# Predictions of a model fitted to DFT for materials that may not exist (not calculations)

compound & space group & functional & bulk modulus K [GPa] \\
\hline
Ni3AgZn4 & P4/mmm & ML-r2SCAN & 147 \\
Ge$_{2}$TeS$_{6}$ & P2$_{1}$/c & ML-r2SCAN & 13.2 \\
CsNaCuO$_{2}$ & P2$_{1}$/m & ML-r2SCAN+U & 39.2 \\
NaCaTiSi$_{4}$W & I4/mmm & ML-r2SCAN & 83 \\
V$_{4}$Si$_{3}$Sb & Pm & ML-r2SCAN & 131 \\
U$_{3}$Pt$_{2}$Te & Immm & ML-PBEsol & 107 \\
ordered Mg$_{0.5}$Zn$_{0.5}$GaNO & Pmn2$_{1}$ & ML-r2SCAN+rVV10 & 164 \\
Ta$_{8}$In$_{21}$Ag$_{3}$Pt$_{8}$ & P4/nmm & ML-r2SCAN & 116 \\
Zr$_{3}$Te$_{4}$Se$_{2}$ & P3m1 & ML-r2SCAN+rVV10 & 28.7 \\
La$_{6}$AgGa & I4/mmm & ML-r2SCAN+rVV10 & 35.7 \\
Y$_{2}$Mg$_{2}$RhIr$_{4}$Cu$_{3}$ & Pm & ML-r2SCAN & 156 \\
Ba2Dy6Y2Ga10O29 & Fmmm & ML-r2SCAN & 173 \\